# Machine-learning estimates

With ML-HSE06+SOC, we obtain for the GaSb/In0.875Ga0.125P heterojunction grown on InAs(001) an estimated second layer's gap of 0.9 eV.
With ML-HSE06+SOC, we obtain for Al0.1875Ga0.8125As0.8125P0.1875/Al0.5Ga0.5As0.0625P0.9375 on GaP(001) an estimated second layer's gap of 2.1 eV.
Calculations on the In0.25Ga0.75As0.75Sb0.25/AlSb heterojunction grown on GaSb(001) with ML-HSE06+SOC yield an estimated second layer's gap of 1.5 eV.
With ML-HSE06+SOC, we obtain for the In0.625Al0.3125Ga0.0625P/GaAs heterojunction grown on GaAs(001) an estimated second layer's gap of 1.3 eV.
Calculations on the Al0.875Ga0.125P/Al0.5Ga0.5As heterojunction grown on GaAs(001) with ML-HSE06+SOC yield an estimated second layer's gap of 1.9 eV.
Calculations on the Hg0.3125Cd0.6875S0.875Se0.125/Al0.75Ga0.25As heterojunction grown on InP(001) with ML-HSE06+SOC yield an estimated second layer's gap of 1.6 eV.
With ML-HSE06+SOC, we obtain for In0.125Al0.5Ga0.375As/InP on Sn(110) an estimated second layer's gap of 0.41 eV.
With ML-HSE06+SOC, we obtain for ZnSe0.8125Te0.1875/ZnS0.25Se0.75 on AlP0.3125Sb0.6875(001) an estimated second layer's gap of 1.8 eV.